# Neural-network predictions for real and hypothetical materials (not simulated directly)

Formula & Space group & Functional & Plasma frequency [eV] \\
\hline
Ba7Sr5In14Cu8 & Cmcm & ML-r2SCAN meta-GGA & 2.1 \\